ML estimates for materials that may not exist.

ML-r2SCAN shifted to the HSE06 gap gives rhombohedral AgO6SbSc2 [R3] a real part of the refractive index for E ∥ c at 589 nm of 2.02.
ML-DFT (r2SCAN) gives tetragonal Ca4Mn3RuSi4 [P-4m2] an ε2 at 633 nm of 16.6.
ML-DFT (r2SCAN) predicts that tetragonal BaHf2Sc [P4/mmm] has a width of the energy range where the principal components of Re ε differ in sign of 0.000 eV.
ML-r2SCAN+U gives BaLaSiF6 [P3m1] a Debye velocity of 2.56 km/s.
ML-DFT (r2SCAN) gives orthorhombic Ge2Li5S6Zn [Pnma] a lattice vibrational free energy at 100 K of 40.7 meV/atom.
ML-r2SCAN shifted to the HSE06 gap gives Sc2InS4 [C2] a birefringence at 589 nm of 0.246.
ML-DFT (r2SCAN) predicts that MgAu6Ge [I4/mmm] has a ρ × λ (worst axis) of 14.3 ×10⁻¹⁶ Ω m².
ML-DFT (r2SCAN) gives monoclinic Ag2HfIrO5 [Pm] a CIE L* of 51.1.
ML-DFT (r2SCAN) predicts that cubic Ga16Hf6Pt7 [Fm-3m] has an interband imaginary permittivity ε″ at 1.5 eV of 24.7.
ML-DFT (r2SCAN) predicts that tetragonal CuGe2LaZn [I-4m2] has a crystal binding energy relative to isolated atoms of 3.92 eV/atom.
ML-DFT (r2SCAN) predicts that orthorhombic AuPdSb [Cmcm] has a R(650 nm) of 66.5 %.
ML-r2SCAN+U gives hexagonal ClCr3O12Sn5 [P63] a lattice vibrational free energy at 600 K of -60 meV/atom.